Rough figures, taken from calculations and perturbed at random

With approximate HSE06, we obtain for a Si–O defect pair (Si_Ga–O_i) in beta-Ga2O3 an association energy for Si_Ga (q = +1) + O_i (q = -2) ⇌ (Si_Ga–O_i) (q = -1) (isolated defects minus complex) of 1.5 eV.
Calculations on a F–Zr defect pair (F_O–Zr_Hf) in ferroelectric orthorhombic HfO2 with approximate HSE06 yield an association energy for F_O (q = 0) + Zr_Hf (q = 0) ⇌ (F_O–Zr_Hf) (q = 0) (isolated defects minus complex) of 0.64 eV.
With approximate HSE06, we obtain for a C–Si defect pair (C_N–Si_Ga) in GaN an association energy for neutral defects (isolated defects minus complex) of 3.12 eV.
With approximate HSE06, we obtain for an Al–Ti defect pair (Al_Si–Ti_Hf) in hafnon (HfSiO4) an association energy for Al_Si (q = -1) + Ti_Hf (q = -2) ⇌ (Al_Si–Ti_Hf) (q = -3) (isolated defects minus complex) of -0.53 eV.
Calculations on an As–Zr defect pair (As_Si–Zr_Si) in alpha-quartz SiO2 [P3_221, No. 154] with approximate HSE06 yield an association energy for neutral defects (isolated defects minus complex) of 0.46 eV.